# Surrogate-model predictions for real and hypothetical materials (not calculations)

crystal	space group	method	remark	result
Gd3Si5 on 4H-SiC(000-1)	-	ML-r2SCAN with HSE06 band edges	this method failed a lab check; 4f levels left out	n-SBH 2.33 eV
Hf6Sc6GaAuC10	F-43m	ML-r2SCAN	-	unscreened plasma frequency 2.48 eV
Hf2VRe3(10-11)	R-3m	ML-r2SCAN	-	WF 3.22 eV
LaAuRuO4	Pbcm	ML-r2SCAN	-	rigidity modulus 39.0 GPa